# A fitted model's guesses

With an ML model of a dielectric-dependent hybrid + spin-orbit coupling, we obtain for the potassium tantalate–sodium antimonate heterointerface, coherently strained to (001)-oriented SrTiO3 (remark: this method failed a lab check) an electron barrier from the first layer into the second of -1.04 eV.

With an ML model of a dielectric-dependent hybrid + spin-orbit coupling, we obtain for the β-Al0.25In0.5Ga1.25O3–β-In0.5Ga1.5O3 heterointerface, coherently strained to (−201)-oriented β-AlIn0.5Ga0.5O3 (remark: this method failed a lab check) an electron barrier from the first layer into the second of -0.14 eV.

Calculations on the strontium zirconate–SrHf0.5Ti0.5O3 heterointerface, coherently strained to (001)-oriented PrScO3 with an ML model of a dielectric-dependent hybrid + spin-orbit coupling (remark: this method failed a lab check) yield an electron barrier from the first layer into the second of -0.92 eV.

With an ML model of a dielectric-dependent hybrid + spin-orbit coupling, we obtain for K0.5Na0.5Nb0.5Sb0.5O3/PbTi0.5Ge0.5O3 on Y0.5Bi0.5Al0.5Lu0.5O3(001) (remark: this method failed a lab check) an electron barrier from the first layer into the second of -0.23 eV.

With an ML model of a dielectric-dependent hybrid + spin-orbit coupling, we obtain for the Ba0.5Sr0.5TiO3–YSc0.5In0.5O3 heterointerface, coherently strained to (001)-oriented K0.5Ag0.5Ta0.75Sb0.25O3 (remark: this method failed a lab check) an electron barrier from the first layer into the second of 2.80 eV.

Calculations on the barium stannate–Ca0.5Pb0.5SnO3 heterointerface, coherently strained to (001)-oriented Ba0.5Pb0.5SnO3 with an ML model of a dielectric-dependent hybrid + spin-orbit coupling (remark: this method failed a lab check) yield an electron barrier from the first layer into the second of 1.07 eV.

Calculations on the β-Al0.25In0.25Ga1.5O3–β-AlGaO3 heterointerface, coherently strained to (−201)-oriented β-Al0.75Ga1.25O3 with an ML model of a dielectric-dependent hybrid + spin-orbit coupling (remark: this method failed a lab check) yield an electron barrier from the first layer into the second of 0.80 eV.

Calculations on the silver niobate–AgTa0.25Nb0.75O3 heterointerface, coherently strained to (001)-oriented NaSbO3 with an ML model of a dielectric-dependent hybrid + spin-orbit coupling (remark: this method failed a lab check) yield an electron barrier from the first layer into the second of 0.09 eV.

Calculations on the β-Al1.25Ga0.75O3–β-Al1.5Ga0.5O3 heterointerface, coherently strained to (010)-oriented β-Ga2O3 with an ML model of a dielectric-dependent hybrid + spin-orbit coupling (remark: this method failed a lab check) yield an electron barrier from the first layer into the second of 0.18 eV.

Calculations on the Ca0.5Pb0.5HfO3–SrZr0.25Sn0.75O3 heterointerface, coherently strained to (001)-oriented PrScO3 with an ML model of a dielectric-dependent hybrid + spin-orbit coupling (remark: this method failed a lab check) yield an electron barrier from the first layer into the second of -0.61 eV.

Calculations on the β-AlGaO3–β-AlIn0.5Ga0.5O3 heterointerface, coherently strained to (−201)-oriented β-Al2O3 with an ML model of a dielectric-dependent hybrid + spin-orbit coupling (remark: this method failed a lab check) yield an electron barrier from the first layer into the second of -0.78 eV.

With an ML model of a dielectric-dependent hybrid + spin-orbit coupling, we obtain for β-Al1.5Ga0.5O3/β-Al0.5In0.5GaO3 on β-Al0.5In0.25Ga1.25O3(−201) (remark: this method failed a lab check) an electron barrier from the first layer into the second of -1.04 eV.

With an ML model of a dielectric-dependent hybrid + spin-orbit coupling, we obtain for the lanthanum scandate–sodium antimonate heterointerface, coherently strained to (001)-oriented La0.5Y0.5ScO3 (remark: this method failed a lab check) an electron barrier from the first layer into the second of -3.85 eV.

Calculations on β-Al1.25Ga0.75O3/β-Ga2O3 on β-Ga2O3(−201) with an ML model of a dielectric-dependent hybrid + spin-orbit coupling (remark: this method failed a lab check) yield an electron barrier from the first layer into the second of -1.04 eV.

With an ML model of a dielectric-dependent hybrid + spin-orbit coupling, we obtain for the strontium stannate–potassium tantalate heterointerface, coherently strained to (001)-oriented SrHf0.5Sn0.5O3 (remark: this method failed a lab check) an electron barrier from the first layer into the second of -0.05 eV.

With an ML model of a dielectric-dependent hybrid + spin-orbit coupling, we obtain for the β-Al0.75Ga1.25O3–β-Al1.25Ga0.75O3 heterointerface, coherently strained to (001)-oriented β-Al0.5In0.5GaO3 (remark: this method failed a lab check) an electron barrier from the first layer into the second of 0.44 eV.

Calculations on β-Al1.5In0.5O3/β-AlIn0.5Ga0.5O3 on β-Al0.5Ga1.5O3(001) with an ML model of a dielectric-dependent hybrid + spin-orbit coupling (remark: this method failed a lab check) yield an electron barrier from the first layer into the second of -0.71 eV.

With an ML model of a dielectric-dependent hybrid + spin-orbit coupling, we obtain for PbHf0.25Ti0.75O3/PbSnO3 on SrZr0.75Sn0.25O3(001) (remark: this method failed a lab check) an electron barrier from the first layer into the second of 0.24 eV.

Calculations on the potassium niobate–LaGa0.25Sc0.75O3 heterointerface, coherently strained to (001)-oriented SrZrO3 with an ML model of a dielectric-dependent hybrid + spin-orbit coupling (remark: this method failed a lab check) yield an electron barrier from the first layer into the second of 3.24 eV.

Calculations on PbTiO3/AgNbO3 on CaHfO3(001) with an ML model of a dielectric-dependent hybrid + spin-orbit coupling (remark: this method failed a lab check) yield an electron barrier from the first layer into the second of -0.44 eV.

Calculations on the β-Al0.5Ga1.5O3–β-Al1.25In0.5Ga0.25O3 heterointerface, coherently strained to (001)-oriented β-Al0.75In0.5Ga0.75O3 with an ML model of a dielectric-dependent hybrid + spin-orbit coupling (remark: this method failed a lab check) yield an electron barrier from the first layer into the second of 0.16 eV.

With an ML model of a dielectric-dependent hybrid + spin-orbit coupling, we obtain for β-Al0.75In0.25GaO3/β-Al1.25Ga0.75O3 on β-Ga2O3(−201) (remark: this method failed a lab check) an electron barrier from the first layer into the second of 0.49 eV.

With an ML model of a dielectric-dependent hybrid + spin-orbit coupling, we obtain for the β-Ga2O3–β-AlGaO3 heterointerface, coherently strained to (−201)-oriented β-Al0.25Ga1.75O3 (remark: this method failed a lab check) an electron barrier from the first layer into the second of 0.85 eV.

With an ML model of a dielectric-dependent hybrid + spin-orbit coupling, we obtain for the β-Al1.25In0.5Ga0.25O3–β-AlIn0.25Ga0.75O3 heterointerface, coherently strained to (010)-oriented β-AlIn0.25Ga0.75O3 (remark: this method failed a lab check) an electron barrier from the first layer into the second of 0.25 eV.

Calculations on the β-Ga2O3–β-Al0.75In0.5Ga0.75O3 heterointerface, coherently strained to (010)-oriented β-Al0.25Ga1.75O3 with an ML model of a dielectric-dependent hybrid + spin-orbit coupling (remark: this method failed a lab check) yield an electron barrier from the first layer into the second of -0.08 eV.

With an ML model of a dielectric-dependent hybrid + spin-orbit coupling, we obtain for the LaAl0.75Sc0.25O3–lead titanate heterointerface, coherently strained to (001)-oriented BiAlO3 (remark: this method failed a lab check) an electron barrier from the first layer into the second of -2.35 eV.

With an ML model of a dielectric-dependent hybrid + spin-orbit coupling, we obtain for the La0.5Y0.5ScO3–K0.5Ag0.5NbO3 heterointerface, coherently strained to (001)-oriented KTaO3 (remark: this method failed a lab check) an electron barrier from the first layer into the second of -3.21 eV.

Calculations on the potassium niobate–Sr0.5Ca0.5HfO3 heterointerface, coherently strained to (001)-oriented NdScO3 with an ML model of a dielectric-dependent hybrid + spin-orbit coupling (remark: this method failed a lab check) yield an electron barrier from the first layer into the second of 3.11 eV.

With an ML model of a dielectric-dependent hybrid + spin-orbit coupling, we obtain for KNbO3/LaAl0.5Lu0.5O3 on YScO3(001) (remark: this method failed a lab check) an electron barrier from the first layer into the second of 3.82 eV.

With an ML model of a dielectric-dependent hybrid + spin-orbit coupling, we obtain for the bismuth indate–Sr0.5Pb0.5TiO3 heterointerface, coherently strained to (001)-oriented K0.5Na0.5NbO3 (remark: this method failed a lab check) an electron barrier from the first layer into the second of -0.80 eV.

Calculations on the Ca0.5Pb0.5SnO3–lead titanate heterointerface, coherently strained to (001)-oriented LaScO3 with an ML model of a dielectric-dependent hybrid + spin-orbit coupling (remark: this method failed a lab check) yield an electron barrier from the first layer into the second of -0.53 eV.

Calculations on β-Al0.5Ga1.5O3/β-Al0.75In0.25GaO3 on β-AlIn0.25Ga0.75O3(010) with an ML model of a dielectric-dependent hybrid + spin-orbit coupling (remark: this method failed a lab check) yield an electron barrier from the first layer into the second of 0.02 eV.